crystalline Zr3AlC4 on amorphous Al2O3 / ML-DFT-r2SCAN (remark: a learned potential made the glass) / unrelaxed W<sub>sep</sub>: 2.93 J/m2
(11-22)-oriented Sr<sub>3</sub>Zr<sub>28</sub>Sn<sub>35</sub>Ru<sub>9</sub> surface (No. 187) / ML-DFT-r2SCAN / vacuum work function: 3.96 eV
a-Si-Al-Y-O-N (cation ratio Si:Al:Y = 46:30:24, N/(N+O) = 0.47) / ML-r²SCAN+rVV10 (remark: a learned potential made the glass) / E: 149 GPa
(010)-oriented RbMgAlS<sub>3</sub> surface (No. 63), from the bulk band edges / ML-r²SCAN+rVV10 / E<sub>vac</sub> − E<sub>VBM</sub>: 3.66 eV
BaNi<sub>2</sub>InSn (No. 129) / ML-DFT-r2SCAN / plasma frequency: 3.86 eV
Sn<sub>2</sub>Al<sub>5</sub>Au<sub>4</sub> (No. 65) / ML-DFT-PBEsol / heat of formation: -0.27 eV/atom
Mg<sub>8</sub>Ni<sub>3</sub>Mn<sub>2</sub>O<sub>13</sub> (No. 2) / ML-r²SCAN+U / predicted band-gap energy: 2.81 eV
SrCaTi<sub>6</sub>O<sub>13</sub> (No. 12), Sr<sub>i</sub> diffusion, ion charge: 2, path: the easiest / ML-HSE06 on a learned potential's paths / diffusion energy barrier: 2.30 eV